# ML estimates for known or invented materials

We ran ML-r2SCAN on NaSbSO2 in C2 (at 300 K) and found that its median lifetime of the phonons responsible for heat conduction is 4.6 ps. We ran ML-r2SCAN on tetragonal Al₂PrS₄ in #82 (at 300 K) and found that its median lifetime of the phonons responsible for heat conduction is 12.3 ps. We ran ML-r2SCAN+rVV10 on orthorhombic PrTbSe₃ in #63 (at 300 K) and found that its median lifetime of the phonons responsible for heat conduction is 6.7 ps. We ran ML-r2SCAN on monoclinic Ca₂RhTaO₆ in #14 (at 300 K) and found that its median lifetime of the phonons responsible for heat conduction is 10.7 ps. When pyrochlore gadolinium stannate (at 300 K) is calculated with ML-r2SCAN, the median lifetime of the phonons responsible for heat conduction is 16.5 ps. We ran ML-r2SCAN on rhombohedral SrGa₂Sb₂O₇ in #155 (at 300 K) and found that its median lifetime of the phonons responsible for heat conduction is 8.8 ps. We ran ML-r2SCAN on RbCuGeSe3 in Cc (at 300 K) and found that its median lifetime of the phonons responsible for heat conduction is 7.7 ps. When monoclinic KAgZrSeS₂ in #11 (at 300 K) is calculated with ML-r2SCAN, the median lifetime of the phonons responsible for heat conduction is 8.5 ps. We ran ML-r2SCAN on orthorhombic GaAlS₃ in #33 (at 300 K) and found that its median lifetime of the phonons responsible for heat conduction is 28.3 ps. We ran ML-r2SCAN+rVV10 on rhombohedral disilicon trioxide in #148 (at 300 K) and found that its median lifetime of the phonons responsible for heat conduction is 26.7 ps. We ran ML-r2SCAN+U on triclinic Pu₃Ge₂Bi₄Pt₃O₁₈ in #2 (at 300 K) and found that its median lifetime of the phonons responsible for heat conduction is 12.9 ps. When monoclinic TlSbOBr₄ in #5 (at 300 K) is calculated with ML-r2SCAN+rVV10, the median lifetime of the phonons responsible for heat conduction is 3.30 ps. When monoclinic Cu₂BeSnTe₃S in #8 (at 300 K) is calculated with ML-r2SCAN+rVV10, the median lifetime of the phonons responsible for heat conduction is 57 ps. When orthorhombic SnBS₂ in #61 (at 300 K) is calculated with ML-r2SCAN, the median lifetime of the phonons responsible for heat conduction is 10.1 ps. When trigonal AgNiScF₆ in #163 (at 300 K) is calculated with ML-r2SCAN, the median lifetime of the phonons responsible for heat conduction is 3.00 ps. When trigonal Be₃Ga₁₀Hg₂Te₁₀ in #156 (at 300 K) is calculated with ML-r2SCAN+rVV10, the median lifetime of the phonons responsible for heat conduction is 28.8 ps. When Ca2Ga2Se5 in P-3m1 (at 300 K) is calculated with ML-r2SCAN+rVV10, the median lifetime of the phonons responsible for heat conduction is 17.1 ps. We ran ML-r2SCAN on tetragonal MgCdCu₂O₄ in #115 (at 300 K) and found that its median lifetime of the phonons responsible for heat conduction is 9.6 ps. When tetragonal BiZnAlS₄ in #126 (at 300 K) is calculated with ML-r2SCAN+rVV10, the median lifetime of the phonons responsible for heat conduction is 27.0 ps. We ran ML-r2SCAN on hexagonal BaInReO₆ in #188 (at 300 K) and found that its median lifetime of the phonons responsible for heat conduction is 8.0 ps. We ran ML-r2SCAN on trigonal LaPtTaO₆ in #163 (at 300 K) and found that its median lifetime of the phonons responsible for heat conduction is 9.9 ps. We ran ML-r2SCAN+rVV10 on trigonal praseodymium oxide chloride in #150 (at 300 K) and found that its median lifetime of the phonons responsible for heat conduction is 7.3 ps. When orthorhombic Fe(SO₃)F in #56 (at 300 K) is calculated with ML-r2SCAN+U, the median lifetime of the phonons responsible for heat conduction is 4.6 ps. When tetragonal Na₂CaCr₂O₆ in #139 (at 300 K) is calculated with ML-r2SCAN+U, the median lifetime of the phonons responsible for heat conduction is 2.76 ps. When rhombohedral CsLaS₂ in #166 (at 300 K) is calculated with ML-r2SCAN+rVV10, the median lifetime of the phonons responsible for heat conduction is 11.8 ps. When CuMgInTe3 in P-4 (at 300 K) is calculated with ML-r2SCAN, the median lifetime of the phonons responsible for heat conduction is 76 ps. When Tl2FeF5 in P4/mmm (at 300 K) is calculated with ML-r2SCAN+U, the median lifetime of the phonons responsible for heat conduction is 1.02 ps. When tetragonal zinc dihydride in #137 (at 300 K) is calculated with ML-r2SCAN+rVV10, the median lifetime of the phonons responsible for heat conduction is 15.6 ps. When trigonal ordered Hg₀.₅Zn₀.₅O in #156 (at 300 K) is calculated with ML-r2SCAN, the median lifetime of the phonons responsible for heat conduction is 5.0 ps. When orthorhombic ordered Cd₀.₅Zn₀.₅O in #33 (at 300 K) is calculated with ML-r2SCAN, the median lifetime of the phonons responsible for heat conduction is 23.3 ps. We ran ML-r2SCAN+U on monoclinic Cd₂MnUO₆ in #14 (at 300 K) and found that its median lifetime of the phonons responsible for heat conduction is 6.5 ps. We ran ML-r2SCAN on Sr2BiScO6 in P21/c (at 300 K) and found that its median lifetime of the phonons responsible for heat conduction is 11.6 ps.